| Crystal | Symmetry | Case | Functional | Remark | Result |
|---|---|---|---|---|---|
| BaBiO₄B | Pnma, orthorhombic | - | ML-r2SCAN | - | electronic contribution to the dielectric constant 3.8 |
| PdPt₄Au₇ intermetallic | P3̄m1, trigonal | - | ML-r2SCAN | - | modulus of rigidity (G) 38 GPa |
| aluminum tantalum selenide AlTa₄Se₈ | Im3̄m, cubic | - | ML-r2SCAN+rVV10 | - | plasma frequency ωp 2.0 eV |
| LaₓY₁₋ₓLuO₃ (x = 0.5)/BaₓSr₁₋ₓZrO₃ (x = 0.5) interface on CaTiO₃(001) | - | - | an ML model of a dielectric-dependent hybrid + spin-orbit coupling | this method failed a lab check | hole barrier from the first layer into the second layer 1.0 eV |
| monolayer BiOBr on AuAl2(111) | - | - | ML-r2SCAN+rVV10 | - | unrelaxed interfacial cleavage energy 0.3 J/m^2 |
| yttrium iridium silicide YIr₂Si | P6₃/mmc, hexagonal | (101̄8) facet | ML-r2SCAN+rVV10 | - | work function Φ 4.1 eV |
| Nb6InAg | Pm-3 | - | ML-r2SCAN | - | plasma frequency ωp 3.6 eV |
| glassy Zn₀.₈₃Al₀.₁₁In₀.₀₆O₁.₀₈₅ | - | - | ML-r2SCAN+rVV10 | a learned potential made the glass | mass per unit volume 5.3 g/cc |
| Zr₃CoGa₃ intermetallic | C2/m, monoclinic | - | ML-r2SCAN | - | ΔEf -0.6 eV atom⁻¹ |
| barium mercury bismuth phosphide Ba₂Hg₉Bi₁₆P₁₂ | Cmme, orthorhombic | - | ML-r2SCAN+rVV10 | - | modulus of rigidity (G) 15 GPa |
| amorphous HfSiO₄ with a Hf₃Al metal gate, with 7 O/nm² at the interface | - | - | ML-r2SCAN | a learned potential made the glass | work of separation with slabs frozen at the interface geometry 2.1 J/m^2 |
| palladium sulfide Pd₃S₄ | Fd3̄m, cubic | (311) facet | an ML model of the study of adsorption in HSE06 (starting from r2SCAN's structures) | - | Ead of Cl using HSE06 -0.2 eV |
| HfN(100) grown on Ti₃AlC₂(0001) | - | - | ML-r2SCAN+rVV10 | this method failed a lab check | ideal work of separation (W_sep) 2.9 J/m^2 |
| I4/mmm TiAl3(001) on Pm-3m SrZrO3(100) | - | - | ML-r2SCAN+rVV10 | this method failed a lab check | ideal work of separation (W_sep) 1.8 J/m^2 |
| strontium lanthanum iridium oxide SrLa₂IrO₆ | P2₁/c, monoclinic | - | ML-r2SCAN | - | conduction-band effective mass 12 mₑ |
| glassy Ge₉S₃Sb₂₃Te₆₅ | - | - | ML-r2SCAN+D3 | a learned potential made the glass | predicted energy gap excluding band tails 0.9 eV |
| orthorhombic CaSnO₃(010) grown on RuSi(100), lattice match 2 | - | - | ML-r2SCAN+rVV10 | this method failed a lab check | ideal work of separation (W_sep) 2.3 J/m^2 |
| Y4TiGa4CuRu2 | P4/mmm | - | ML-r2SCAN | - | electrical resistivity at 300 K 62 micro-ohm cm |
| ZnO(0001̄)–Zr₅Te₄ interface | - | - | ML-r2SCAN | - | interfacial energy -2.9 J/m^2 |
| glassy La₂O₃-MgO-TiO₂ (32.9 mol% MgO and 30.1 mol% TiO₂, balance La₂O₃) | - | - | ML-r2SCAN | a learned potential made the glass | low-frequency dielectric constant 22 |
| sodium strontium nickel nitride Na₃Sr₃Ni₄N₄ | Immm, orthorhombic | (110) facet | ML-r2SCAN | - | work function Φ 2.7 eV |
| BaZrO₃/LaₓBi₁₋ₓInO₃ (x = 0.5) interface on AgNbO₃(001) | - | - | an ML model of a dielectric-dependent hybrid + spin-orbit coupling | this method failed a lab check | electron barrier from the first layer into the second layer 0.0 eV |
| nitrogen in platinum at 600 K | - | - | ML-r2SCAN | - | segregation free energy at grain boundaries (ΔF_seg) -0.4 eV |
| lanthanum antimonide LaSb₂ | Cmcm, orthorhombic | (021) facet | ML-r2SCAN | - | E_ads of H₂O (r2SCAN) -0.7 eV |
| TlAg2CdI8 | P2/m | - | ML-r2SCAN+rVV10 | - | predicted VBM–CBM gap 0.0 eV |
| In0.9375Ga0.0625As/Hg0.0625Cd0.9375S on GaSb(001) | - | - | ML-HSE06 + spin-orbit coupling | this method failed a lab check | hole barrier from the first layer into the second layer 1.1 eV |
| barium magnesium tin antimonide BaMgSnSb₂ | Cmc2₁, orthorhombic | - | ML-r2SCAN+rVV10 | - | predicted VBM–CBM gap 0.5 eV |
| amorphous Si46N38Zr16 oxide | - | - | ML-r2SCAN+rVV10 | a learned potential made the glass | modulus of elasticity 64 GPa |
| diamond(111)–Hf₃Ge₂ interface | - | - | ML-r2SCAN with HSE06 band edges | this method failed a lab check | Schottky barrier to the conduction band 4.1 eV |
| ScAlN₂(100) [wurtzite (11-20)] grown on B₄C(010), lattice match 2 | - | - | ML-r2SCAN+rVV10 | this method failed a lab check | ideal work of separation (W_sep) 3.3 J/m^2 |
| Al₂CaSi₆O₁₆ | P1, triclinic | - | ML-r2SCAN | - | conduction-band effective mass 0.5 mₑ |
| Sc₂Zn₆SnPd₂ intermetallic | Cmcm, orthorhombic | (150) facet | ML-r2SCAN | - | surface energy γ 1.2 J/m^2 |